Crystal & Space group & System & Method & Remark & Result \\
\hline
Ta7MnNbV7Ge8 & P2/m & - & ML-r2SCAN meta-GGA & - & bulk modulus 188 GPa \\
amorphous zinc indium gallium oxide (In/(Zn+In+Ga) = 0.33, Ga/(Zn+In+Ga) = 0.28) & - & - & ML-r2SCAN meta-GGA & a learned potential made the glass & static dielectric constant 14 \\
Ge/Ga$_{0.5625}$In$_{0.4375}$P heterostructure, (110) orientation, at the in-plane lattice constant of GaAs & - & - & ML-HSE06 + SOC & this method failed a lab check & hole barrier from the first layer into the second 1.0 eV \\
LuIr/a-HfO$_2$ interface & - & - & ML-r2SCAN meta-GGA & a learned potential made the glass; this method failed a lab check & effective work function 3.6 eV \\
amorphous Ir39Sr28Al17Zr16 oxide & - & - & ML-r2SCAN+rVV10 & a learned potential made the glass & formation energy -2.7 eV/atom \\
Cd$_4$F$_{22}$K$_6$Sn$_2$Zr & P$\bar{1}$ & - & ML-r2SCAN meta-GGA & - & mean electron mass 1.1 m_e \\
C$_{18}$Si$_{17}$Sn & Cm & - & ML-HSE06+D3 & - & estimated band gap 3.0 eV \\
NbTe$_2$(10$\bar{1}$) (C2/m)/SiS$_2$(100) (Ibam) & - & - & ML-r2SCAN+rVV10 with HSE06 band edges & this method failed a lab check & electron barrier 1.8 eV \\
CuLi$_6$Pt$_2$ & P6/mmm & (0001) surface plane & an ML model of the study of adsorption in HSE06 (starting from r2SCAN's structures) & - & adsorption energy of CO by HSE06 -1.2 eV \\
GaP(100) (F$\bar{4}$3m) with a LiNbO$_2$(0001) (P6$_3$/mmc) overlayer & - & - & ML-r2SCAN+rVV10 with HSE06 band edges & - & valence offset (film less substrate) 0.6 eV \\
KRb3Y8F28 & No. 65 & - & ML-HSE06 hybrid DFT & - & electronic permittivity 2.2 \\
Fe$_8$O$_{24}$Sc$_4$SrV$_2$ & P$\bar{3}$m1 & (10$\bar{1}$2) surface plane & ML-r2SCAN+U & - & surface energy 1.1 J/m2 \\
a-In$_{0.64}$Sn$_{0.21}$W$_{0.15}$O$_x$ & - & - & ML-r2SCAN+rVV10 & a learned potential made the glass & Young's modulus 100 GPa \\
GeS$_2$Te$_2$Y$_4$ & P2$_1$2$_1$2 & - & ML-r2SCAN0 & - & energy of formation -1.9 eV/atom \\
SnS2 & I-42d & interstitial Sn, in the growth that favours it most & ML-r2SCAN with HSE06 band edges & further charges may be stable & formation energy with Fermi level in mid gap 1.1 eV \\
C$_{12}$H$_{24}$B$_2$Br$_8$GdNa$_5$O$_{21}$ & R32 & - & ML-r2SCAN+rVV10 & - & energy of formation -1.1 eV/atom \\
amorphous germanium silicon calcium oxynitride (Ge$_{0.66}$Si$_{0.19}$Ca$_{0.15}$O$_{0.74}$N$_{0.74}$) & - & - & ML-r2SCAN meta-GGA & a learned potential made the glass & static dielectric constant 10 \\
AgLaSSrTe$_2$ & Cmcm & La vacancy defect (Vac$_{\mathrm{La}}$), in the growth environment that most promotes this defect & ML-r2SCAN+rVV10 with HSE06 band edges & further charges may be stable & formation energy with Fermi level in mid gap 2.1 eV \\
TlAl2As3 & Cc & (010) surface & ML-r2SCAN meta-GGA & - & ionization energy 5.3 eV \\
GeO$_3$Ru & Pmn2$_1$ & - & ML-r2SCAN meta-GGA & - & shear modulus 85 GPa \\
AlF$_8$KSn$_2$ & P$\bar{1}$ & - & ML-r2SCAN meta-GGA & - & hole mass 2.6 m_e \\
Al$_3$InY$_3$ & C2/m & - & ML-r2SCAN meta-GGA & - & shear modulus 45 GPa \\
B$_4$NbSiTi$_7$ & Cmcm & - & ML-r2SCAN meta-GGA & - & bulk modulus 175 GPa \\
thortveitite-type In$_2$O$_7$Si$_2$ & - & In vacancy diffusion, ion charge: 3, path: the easiest & ML-r2SCAN on a learned potential's paths & - & migration barrier 1.9 eV \\